# Output of a DFT surrogate for real and hypothetical materials

We ran ML-r2SCAN+rVV10 on a neutral vacancy on the O sublattice in triclinic CaFe₄(PO₄)₂(SO₄)₄ in P1̄ (oxygen chemical potential at its upper limit) and found that its defect formation enthalpy ΔHf is 2.54 eV.
We ran ML-r2SCAN with HSE06 band edges on Pd-site Sm in tetragonal Ra₂MgPd₂O₇ in P4̄2₁m (remark: further charges may be stable; 4f levels left out) and found that its E(0/-1) - E_VBM is 0.95 eV.
When Mg in contact with GaN(0001) is calculated with ML-r2SCAN with HSE06 band edges (remark: this method failed a lab check), the electron Schottky barrier is 0.75 eV.
We ran ML-DFT-r2SCAN on hexagonal Ta₄ZnIn₈Ga₃ in P6̄2c and found that its heat of formation is 0.01 eV per atom.